Ni2W (Cmcm, #63) | ML-r2SCAN | interband ε2 (1.5 eV) 31.2
KNaRbS17 (Pm-3n, #223) | ML-r2SCAN | interband ε2 (1.5 eV) 0.68
AgGaP2Pt3Sc (Cm, #8) | ML-r2SCAN | interband ε2 (1.5 eV) 18.8
InSn9Y2 (P4/mmm, #123) | ML-r2SCAN | interband ε2 (1.5 eV) 44.4
K3Yb6Si23Hg3 (P-1) | ML-r2SCAN | interband ε2 (1.5 eV) 8.9
GaHfMg14 (Amm2, #38) | ML-r2SCAN | interband ε2 (1.5 eV) 35.7
CaNiBi4 (Cmcm) | ML-r2SCAN | interband ε2 (1.5 eV) 28.9
Ca2NiAg (P1) | ML-r2SCAN | interband ε2 (1.5 eV) 18.3